Values estimated by a neural network for possibly hypothetical materials:

crystal	symmetry	method	remark	result
MnSe2Br2	#12	ML-r2SCAN+rVV10	-	E_f -0.7 eV per atom
cubic RuAl(110)/hexagonal AlN(10-10) interface	-	ML-r2SCAN+rVV10	this method failed a lab check	W_sep 2.5 J/m2